Task: estimate the ML-r2SCAN+U result for a neutral Ti vacancy defect (Vac_{Ti}) in rhombohedral MgTiNiPd2F12 (No. 148) (Ti-rich limit).
Answer: defect formation enthalpy ΔHf 15.42 eV